Output of a DFT surrogate for materials that may not exist (not calculations)

ML-r2SCAN run on orthorhombic EuSn6 (Cmcm, No. 63) finished: lowest plasma frequency = 3.5 eV
ML-r2SCAN run on orthorhombic Y2Ni2In (Cmmm, No. 65) finished: lowest plasma frequency = 3.1 eV
ML-r2SCAN+U run on rhombohedral Li2AuRh3O8 (R-3m, No. 166) finished: lowest plasma frequency = 0.8 eV
ML-r2SCAN run on orthorhombic SrIr2Ga2 (Fddd, No. 70) finished: lowest plasma frequency = 0.7 eV